Estimated by a model fitted to DFT

estimated r2SCAN+rVV10 run on zirconium dodecaboride (100)/dicalcium germanide (001) (remark: this method failed a lab check: work of separation) finished: ideal work of separation = 2.2 J/m2